Properties predicted by machine learning for known or invented materials:

Ag4Cr4As5S12 in #121 by ML-r2SCAN => predicted energy band gap 0.0 eV